Estimated by a model fitted to DFT

trigonal HfTe2(0001) on orthorhombic Ge2ON2(100) by ML-predicted r2SCAN+rVV10 (remark: this method failed a lab check: work of separation) -> work of separation 0.4 J/m²
tetragonal TiAl3(001) on tetragonal NbBO4(110) by ML-predicted r2SCAN+rVV10 (remark: this method failed a lab check: work of separation) -> work of separation 2.24 J/m²
orthorhombic Ba3GeO(010) on tetragonal ZrO2(100) by ML-predicted r2SCAN+rVV10 -> work of separation 1.4 J/m²
cubic YPt2(111) on trigonal CaZn2As2(0001) by ML-predicted r2SCAN+rVV10 (remark: this method failed a lab check: work of separation) -> work of separation 1.89 J/m²
cubic YAg(110) on hexagonal Ti2AlC(0001) by ML-predicted r2SCAN+rVV10 -> work of separation 2.85 J/m²
Sb(0001)–rutile-type TiO2(101) interface by ML-predicted r2SCAN+rVV10 (remark: this method failed a lab check: a work of adhesion's change between two substrates) -> work of separation 0.3 J/m²
rhombohedral MgPSe3(0001) on trigonal MgI2(0001) by ML-predicted r2SCAN+rVV10 -> work of separation 0.18 J/m²
orthorhombic SrSn(111) on cubic MgAu(110) by ML-predicted r2SCAN+rVV10 -> work of separation 1.28 J/m²
tetragonal BaNb4O6(001) on tetragonal SrS2(001) by ML-predicted r2SCAN+rVV10 (remark: this method failed a lab check: work of separation) -> work of separation 2.03 J/m²
P63/mmc Ru(10-11) on I4/mcm Mo5Si3(100) by ML-predicted r2SCAN+rVV10 -> work of separation 5.2 J/m²
monoclinic Li3TaO4(001) on tetragonal GeO2(110) by ML-predicted r2SCAN+rVV10 -> work of separation 1.43 J/m²
cubic NiSi2(111) on hexagonal NiSb(10-10) by ML-predicted r2SCAN+rVV10 -> work of separation 1.27 J/m²
Fm-3m HfN(100) on P-3m1 TiSe2(0001) by ML-predicted r2SCAN+rVV10 -> work of separation 1.98 J/m²
cubic Cu(100) on orthorhombic K2SO4(001) by ML-predicted r2SCAN+rVV10 (remark: this method failed a lab check: work of separation) -> work of separation 0.34 J/m²
rhombohedral MoB2(10-11) on rhombohedral PtCoO2(01-12) by ML-predicted r2SCAN+rVV10 -> work of separation 3.25 J/m²
cubic LaZn(110) on cubic CoSi2(111) by ML-predicted r2SCAN+rVV10 -> work of separation 2.77 J/m²